Values estimated by a neural network for known or invented materials.

We ran ML-r²SCAN with HSE06 band edges on Tm on the Sc site (Tm_Sc) in barium thulium scandium oxide (Ba4Tm8Sc6O25) in #13 (in the growth that favours it most) (remark: further charges may be stable) and found that its formation energy with Fermi level in mid gap is 0.07 eV.
When an O substitutional on As (O_As) in ordered CdSb0.75As0.25 in #4 (in the growth that favours it most) is calculated with ML-r²SCAN+rVV10 with HSE06 band edges (remark: further charges may be stable), the formation energy with Fermi level in mid gap is 1.54 eV.
When a La substitutional on Sr (La_Sr) in strontium tungsten oxide (Sr3WO6) in #148 (in the growth that favours it most) is calculated with ML-r²SCAN with HSE06 band edges (remark: further charges may be stable), the formation energy with Fermi level in mid gap is -0.97 eV.
When a Mg substitutional on In (Mg_In) in silver zinc indium sulfide (Ag2ZnIn2S5) in #8 (in the growth that favours it most) is calculated with ML-r²SCAN with HSE06 band edges (remark: further charges may be stable), the formation energy with Fermi level in mid gap is 0.09 eV.
When As on the Bi site (As_Bi) in TiBiAsO5 in #2 (in the growth that favours it most) is calculated with ML-r²SCAN with HSE06 band edges (remark: further charges may be stable), the formation energy with Fermi level in mid gap is 0.46 eV.
We ran ML-r²SCAN with HSE06 band edges on a Nb substitutional on Ti (Nb_Ti) in calcium scandium titanium oxide (CaSc2TiO6) in #146 (in the growth that favours it most) (remark: further charges may be stable) and found that its formation energy with Fermi level in mid gap is -0.70 eV.
We ran ML-r²SCAN with HSE06 band edges on a N vacancy (V_N) in ZnGe6ON8 in #44 (in the growth that favours it most) (remark: further charges may be stable) and found that its formation energy with Fermi level in mid gap is 1.53 eV.
When Cl on S's site in HgZn2Be2S5 in P2/c is calculated with an ML model of the study of a defect (r²SCAN+rVV10, against HSE06's band edges) (remark: further charges may be stable), the defect's formation energy in mid-gap, under the growth that favours it is 0.78 eV.
We ran an ML model of the study of a defect (r²SCAN+rVV10, against HSE06's band edges) on a Ti substitutional on Sn (Ti_Sn) in magnesium zinc tin arsenide (MgZnSn2As4) in #82 (remark: further charges may be stable) and found that its defect's formation energy in mid-gap, under the growth that favours it is 1.37 eV.
When the Nb interstitial (Nb_i) in columbite-type V2ZnO6 is calculated with an ML model of the study of a defect (r²SCAN, against HSE06's band edges, with one trapped carrier's self-interaction removed) (remark: further charges may be stable), the defect's formation energy in mid-gap, under the growth that favours it is 0.18 eV.
We ran ML-r²SCAN+rVV10 with HSE06 band edges on Mg on Hg's site in MgHg3Se4 in P63mc (in the growth that favours it most) (remark: further charges may be stable) and found that its formation energy with Fermi level in mid gap is -0.06 eV.
We ran an ML model of the study of a defect (r²SCAN+rVV10, against HSE06's band edges) on the H interstitial (H_i) in indium gallium aluminum arsenide (In2Ga7AlAs10) in #1 (remark: further charges may be stable) and found that its defect's formation energy in mid-gap, under the growth that favours it is 2.00 eV.
We ran ML-r²SCAN with HSE06 band edges on an Ir substitutional on Mg (Ir_Mg) in MgP2O6 in #15 (in the growth that favours it most) (remark: further charges may be stable) and found that its formation energy with Fermi level in mid gap is 1.68 eV.
We ran ML-r²SCAN+rVV10 with HSE06 band edges on a Te vacancy (V_Te) in Cd5Cs2Te6S2 in #44 (in the growth that favours it most) (remark: further charges may be stable) and found that its formation energy with Fermi level in mid gap is 0.75 eV.
When interstitial Na in Cd4SeS3 in Pmn21 is calculated with an ML model of the study of a defect (r²SCAN, against HSE06's band edges) (remark: further charges may be stable), the defect's formation energy in mid-gap, under the growth that favours it is -0.07 eV.
When the H interstitial (H_i) in Hf3GeO8 in #121 is calculated with an ML model of the study of a defect (r²SCAN, against HSE06's band edges) (remark: further charges may be stable), the defect's formation energy in mid-gap, under the growth that favours it is 1.46 eV.
When Al on Zn's site in CdZn7Se8 in F-43m (in the growth that favours it most) is calculated with ML-r²SCAN with HSE06 band edges (remark: further charges may be stable), the formation energy with Fermi level in mid gap is -0.33 eV.
When a Mg substitutional on Cu (Mg_Cu) in copper manganese aluminum oxide (CuMn2AlO6) in #15 (in the growth that favours it most) is calculated with ML-r²SCAN with HSE06 band edges (remark: further charges may be stable), the formation energy with Fermi level in mid gap is 0.71 eV.
We ran ML-r²SCAN+rVV10 with HSE06 band edges on S on Cl's site in Rb2PtCl6 in Fm-3m (in the growth that favours it most) (remark: further charges may be stable) and found that its formation energy with Fermi level in mid gap is 1.96 eV.
When Rb on the Ge site (Rb_Ge) in Rb2GeSe3 in #12 (in the growth that favours it most) is calculated with ML-r²SCAN with HSE06 band edges (remark: further charges may be stable), the formation energy with Fermi level in mid gap is 2.04 eV.
When a Te vacancy (V_Te) in GaInSiTeSe in #156 (in the growth that favours it most) is calculated with ML-r²SCAN+rVV10 with HSE06 band edges (remark: further charges may be stable), the formation energy with Fermi level in mid gap is 1.24 eV.
We ran an ML model of the study of a defect (r²SCAN, against HSE06's band edges) on interstitial Ni in LaTaO4 in P2/c (remark: further charges may be stable) and found that its defect's formation energy in mid-gap, under the growth that favours it is 1.68 eV.
We ran ML-r²SCAN with HSE06 band edges on an As substitutional on S (As_S) in strontium yttrium silver sulfide (SrYAgS3) in #63 (in the growth that favours it most) (remark: further charges may be stable) and found that its formation energy with Fermi level in mid gap is 1.73 eV.
When interstitial Na in Na2NpO3 in C2/m (in the growth that favours it most) is calculated with ML-r²SCAN with HSE06 band edges (remark: further charges may be stable), the formation energy with Fermi level in mid gap is 0.91 eV.